Surrogate-model predictions

B2 thallium chloride (110) with an orthorhombic platinum monogermanide (101) overlayer
functional: ML-predicted r2SCAN+rVV10
remark: this method failed a lab check: work of separation
work of separation: 0.76 J/m²

cubic erbium antimonide (100) with a cubic zirconium nitride (100) overlayer
functional: ML-predicted r2SCAN+rVV10
work of separation: 1.32 J/m²

titanium nitride (001) in contact with indium oxide (11−20) (corundum type)
functional: ML-predicted r2SCAN+rVV10
remark: this method failed a lab check: a work of adhesion's change between two substrates
work of separation: 1.92 J/m²

cubic copper niobium sulfide (110) with a rutile-type iridium oxide (100) overlayer
functional: ML-predicted r2SCAN+rVV10
remark: this method failed a lab check: work of separation
work of separation: 1.66 J/m²

I4/mcm Hf2Ge(101) on P4/mmm NbRu(110)
functional: ML-predicted r2SCAN+rVV10
work of separation: 4.49 J/m²

Fm-3m Li2Se(110) on F-43m TiCoSb(110)
functional: ML-predicted r2SCAN+rVV10
work of separation: 1.45 J/m²

Pm-3n Mo3Ge(100) on Immm V3B4(110)
functional: ML-predicted r2SCAN+rVV10
work of separation: 4.17 J/m²

Fm-3m PbS(110) on F-43m BeS(110)
functional: ML-predicted r2SCAN+rVV10
work of separation: 0.37 J/m²